Ca3Zr9In36Ni8 (space group P-6m2) by ML-r2SCAN meta-GGA => daylight through a 10 nm film 17.4 %
intermetallic Ca$_3$Au$_2$Ga (space group Immm) by ML-r2SCAN meta-GGA => daylight through a 10 nm film 48.7 %
LaThZn2In2 (space group P-3m1) by ML-r2SCAN meta-GGA => daylight through a 10 nm film 24.4 %
WIrPt (space group Imm2) by ML-r2SCAN meta-GGA => daylight through a 10 nm film 12.3 %